A fitted model's guesses for real and hypothetical materials:

- Ag3Au2Ga (11-20) surface in P-62m: ML-r²SCAN+rVV10 E_surf 1.15 J/m²
- Li2Co(SeO4)2·6H2O in P21/c: ML-r²SCAN+U electron effective mass m* 0.67 m₀
- Fm-3m Mg2Ge(110) on Pnma Bi2S3(100), fit 2: ML-r²SCAN+rVV10 with HSE06 band edges barrier height for holes going from Mg2Ge to Bi2S3 1.89 eV
- C4Se4 in P21/c: ML-r2SCAN meta-GGA high-frequency dielectric constant ε∞ (r2SCAN) 4.60